{"formula": "NaAuHf2O6", "sg": "No. 15", "xc": "ML-HSE06", "estimated E_gap [eV]": 3.55}
{"formula": "CaScW2O8", "sg": "No. 15", "xc": "ML-HSE06", "estimated E_gap [eV]": 1.26}
{"formula": "PtTi16Sn8Ge7As32", "sg": "P2", "xc": "ML-HSE06", "estimated E_gap [eV]": 0.00}
{"formula": "LiNaAl2Cl8", "sg": "No. 87", "xc": "ML-HSE06", "estimated E_gap [eV]": 6.93}
{"formula": "ZnIn3SnP5", "sg": "No. 21", "xc": "ML-HSE06", "estimated E_gap [eV]": 1.39}
{"formula": "InCdUCl6", "sg": "No. 163", "xc": "ML-HSE06", "estimated E_gap [eV]": 2.85}
{"formula": "Ca4Pu3CoTe9O3", "sg": "P1", "xc": "ML-HSE06", "estimated E_gap [eV]": 0.00}
{"formula": "AgCrTiS4", "sg": "No. 3", "xc": "ML-HSE06", "estimated E_gap [eV]": 1.12}